Estimated by a model fitted to DFT

estimated DFT-HSE06 predicts that F migration by the interstitial mechanism in GaP (F-43m) (zinc-blende, charge +1) has a migration barrier of 1.76 eV. surrogate DFT-HSE06 predicts that Zn_i migration in zircon-type ZrSiO4 (I4_1/amd) (charge state 0) has a migration barrier of 0.38 eV. ML-DFT-HSE06 predicts that O on Si's site next to P on O's site in alpha-quartz SiO2 (P3221) (remark: shallow levels aren't counted) has a transition level above valence band (-1/-2) of 6.42 eV. ML-DFT-HSE06 predicts that sodium incorporated on the calcium sublattice neighboring tantalum incorporated on the calcium sublattice in fluorite CaF2 (remark: shallow levels aren't counted) has a transition level above valence band (-2/-3) of 9.34 eV. estimated DFT-HSE06 gives La on Hf's site next to interstitial C in HfSiO4 (I41/amd) (remark: shallow levels aren't counted) a transition level above valence band (+3/+1) of 3.05 eV. ML-predicted DFT-HSE06 gives a hafnium-on-oxygen antisite defect neighboring titanium incorporated on the hafnium sublattice in baddeleyite-type HfO2 (remark: shallow levels aren't counted) a transition level below conduction band (+1/0) of 1.9 eV. surrogate DFT-HSE06 predicts that bromine incorporated on the antimony sublattice neighboring interstitial fluorine in GaSb has a binding energy (positive if they attract) (Br_Sb(0) + F_i(-1) → Br_Sb–F_i(-1)) of 0.45 eV. surrogate DFT-HSE06 gives gallium incorporated on the zirconium sublattice neighboring an oxygen self-interstitial in monoclinic ZrO2 (P2_1/c) (remark: shallow levels aren't counted) a transition level below conduction band (-1/-3) of 2.51 eV. ML-DFT-HSE06 predicts that chlorine incorporated on the carbon sublattice neighboring platinum incorporated on the silicon sublattice in 4H-SiC (remark: shallow levels aren't counted) has a transition level below conduction band (0/-1) of 0.81 eV. ML-predicted DFT-HSE06 predicts that oxygen incorporated on the tellurium sublattice neighboring interstitial manganese in CdTe (remark: shallow levels aren't counted) has a transition level below conduction band (+2/+1) of 1.2 eV. surrogate DFT-HSE06 predicts that carbon incorporated on the germanium sublattice neighboring a silicon self-interstitial in zinc-blende Si0.5Ge0.5 (ordered alloy) has a binding energy (positive if they attract) (C_Ge(0) + Si_i(0) → C_Ge–Si_i(0)) of 1.25 eV. surrogate DFT-HSE06 gives magnesium incorporated on the hafnium sublattice neighboring sodium incorporated on the hafnium sublattice in monoclinic ordered Hf0.5Zr0.5O2 (Pc) (ordered alloy) a binding energy (positive if they attract) (Fermi level at mid-gap) of -0.79 eV. ML-DFT-HSE06 gives boron incorporated on the aluminum sublattice neighboring interstitial copper in theta-Al2O3 (remark: shallow levels aren't counted) a transition level above valence band (+2/+1) of 2.31 eV. ML-predicted DFT-HSE06 gives carbon incorporated on the nitrogen sublattice neighboring interstitial sodium in β-Si3N4 a binding energy (positive if they attract) (C_N(-1) + Na_i(-1) → C_N–Na_i(-2)) of -0.12 eV. ML-estimated DFT-r2SCAN predicts that Zr migration by the interstitial mechanism in La2O3 (P-3m1) (hexagonal, charge 0) has a migration barrier of 1.34 eV. ML-DFT-HSE06 gives a single vacancy neighboring interstitial chromium in Si a binding energy (positive if they attract) (Fermi level at the conduction band's bottom) of 2.68 eV. ML-DFT-HSE06 predicts that nitrogen incorporated on the oxygen sublattice neighboring sulfur incorporated on the oxygen sublattice in rhombohedral AlLaO3 (R-3c) has a binding energy (positive if they attract) (N_O(0) + S_O(+2) → N_O–S_O(+2)) of 1.34 eV. estimated DFT-HSE06 gives migration of the Sr_Ga–V_Ga pair in β-Ga2O3 (C2/m) (charge state -4) a migration barrier of 2.37 eV. surrogate DFT-HSE06 gives vanadium (V, which isn't a vacancy) on C's site next to Y on C's site in C (Fd-3m) (remark: shallow levels aren't counted) a transition level below conduction band (0/-1) of 1.03 eV. estimated DFT-HSE06 predicts that Br_i migration in zinc-blende BAs (F-43m) (charge state -1) has a migration barrier of 1.57 eV. ML-predicted DFT-HSE06 predicts that chlorine incorporated on the arsenic sublattice neighboring silicon incorporated on the gallium sublattice in CuAu-I ordered In0.5Ga0.5As (P-4m2) (ordered alloy) has a binding energy (positive if they attract) (Cl_As(0) + Si_Ga(+1) → Cl_As–Si_Ga(+1)) of 0.26 eV. estimated DFT-r2SCAN gives W_i migration in ZnSe (charge state 0) a migration barrier of 1.16 eV. estimated DFT-HSE06 gives Lu on Zn's site next to W on Zn's site in InGaZnO4 (P2/m) (an ordered alloy) (remark: shallow levels aren't counted) a transition level above valence band (+5/+4) of 1.3 eV. estimated DFT-HSE06 gives Sr on Sc's site next to a vacancy of Sc in cubic Sc2O3 (Ia-3) (remark: shallow levels aren't counted) a transition level above valence band (0/-1) of 1.52 eV. ML-predicted DFT-HSE06 gives boron incorporated on the indium sublattice neighboring niobium incorporated on the indium sublattice in InP a binding energy (positive if they attract) (Fermi level at the valence band's top) of 0.01 eV. ML-DFT-HSE06 predicts that Nb on Ti's site next to Si on Ti's site in rutile TiO2 (P42/mnm) has a binding energy (positive if they attract) (Nb_Ti(0) + Si_Ti(0) → Nb_Ti–Si_Ti(0)) of 0.01 eV. surrogate DFT-r2SCAN gives Cr_i migration in rhombohedral YOF (R-3m) (charge state +2) a migration barrier of 2.05 eV. ML-predicted DFT-HSE06 predicts that Mo_i migration in bixbyite In2O3 (Ia-3) (charge state +6) has a migration barrier of 1.71 eV. surrogate DFT-HSE06 gives silver incorporated on the germanium sublattice neighboring zirconium incorporated on the germanium sublattice in rutile GeO2 (P4_2/mnm) (remark: shallow levels aren't counted) a transition level above valence band (-2/-3) of 2 eV. ML-predicted DFT-HSE06 predicts that aluminum incorporated on the silicon sublattice neighboring fluorine incorporated on the nitrogen sublattice in orthorhombic Si2N2O (Cmc2_1) (remark: shallow levels aren't counted) has a transition level above valence band (-1/-3) of 6.08 eV. estimated DFT-r2SCAN predicts that Ba_i migration in Ge (charge state +2) has a migration barrier of 1.33 eV. ML-estimated DFT-HSE06 gives Si on N's site next to interstitial F in wurtzite GaN (P63mc) (remark: shallow levels aren't counted) a transition level above valence band (-1/-2) of 2.34 eV.